{"formula": "KAgS", "sg": "P4/nmm", "xc": "ML-r²SCAN", "static dielectric constant κ": 12.4}
{"formula": "V2O5", "sg": "P4/n", "xc": "ML-r²SCAN+U", "static dielectric constant κ": 30.5}
{"formula": "RbGeS2", "sg": "Pnma", "xc": "ML-r²SCAN", "static dielectric constant κ": 7.5}
{"formula": "Mn2CdIn12Sn3S15", "sg": "C2", "xc": "ML-r²SCAN", "static dielectric constant κ": 16.9}
{"formula": "Ni3NF3", "sg": "Pm-3m", "xc": "ML-r²SCAN", "static dielectric constant κ": 8.8}
{"formula": "ZnCd3Te4", "sg": "P-43m", "xc": "ML-r²SCAN and r²SCAN+rVV10", "static dielectric constant κ": 10.5}
{"formula": "CaCo5O12", "sg": "P-1", "xc": "ML-r²SCAN+U+rVV10 and HSE06", "static dielectric constant κ": 11.8}
{"formula": "BaSr3Sn2", "sg": "Pmc21", "xc": "ML-r²SCAN", "static dielectric constant κ": 25.2}
{"formula": "SnZn2Ga2O7", "sg": "Imm2", "xc": "ML-r²SCAN", "static dielectric constant κ": 10.1}
{"formula": "Dy2BeGa2O7", "sg": "P-421m", "xc": "ML-r²SCAN", "static dielectric constant κ": 13.0}
{"formula": "LiCuSN4", "sg": "P4322", "xc": "ML-r²SCAN, with HSE06's ε∞", "static dielectric constant κ": 7.4}
{"formula": "TbHfTaN4", "sg": "Pnma", "xc": "ML-HSE", "static dielectric constant κ": 43.2}
{"formula": "CVO(PO4)", "sg": "P-1", "xc": "ML-r²SCAN+U and HSE06", "static dielectric constant κ": 7.1}
{"formula": "KBi3O4Br2", "sg": "Amm2", "xc": "ML-r²SCAN", "static dielectric constant κ": 27.5}
{"formula": "Co4Si3CO12F4", "sg": "C2/c", "xc": "ML-r²SCAN+U and HSE06", "static dielectric constant κ": 6.8}
{"formula": "ZnNi2Sn3F18", "sg": "R-3", "xc": "ML-r²SCAN", "static dielectric constant κ": 5.38}